Estimated by a model fitted to DFT

Q: What does surrogate r²SCAN+rVV10 give for tetragonal TaP(103) with a hexagonal Hf(10-10) overlayer?
A: The ideal work of separation is 4.38 J m-2.

Q: What does surrogate r²SCAN+rVV10 give for Fm-3m Ir(100) on P4/mmm CuAu(110)?
A: The ideal work of separation is 4.26 J m-2.

Task: estimate the surrogate r²SCAN+rVV10 result for orthorhombic SrNbO3(100) with a tetragonal Pd4Se(100) overlayer.
Answer: ideal work of separation 2.86 J m-2

Q: What does surrogate r²SCAN+rVV10 give for Pnma CaH2(011) on P21/c Ba2Bi2O5(10-1)?
A: The ideal work of separation is 0.8 J m-2.

Task: estimate the surrogate r²SCAN+rVV10 result for tetragonal SnO(001) with a cubic DyH2(110) overlayer (remark: this method failed a lab check: work of separation).
Answer: ideal work of separation 0.53 J m-2

Task: estimate the surrogate r²SCAN+rVV10 result for hcp Os(10-10) with a bcc Ta(110) overlayer.
Answer: ideal work of separation 6.61 J m-2

Task: estimate the surrogate r²SCAN+rVV10 result for δ-Ni2Si(001) with a cubic V3Sb(100) overlayer.
Answer: ideal work of separation 4.16 J m-2

Q: What does surrogate r²SCAN+rVV10 give for R-3c InF3(10-14) on P2/c ScTaO4(110)?
A: The ideal work of separation is 2.32 J m-2.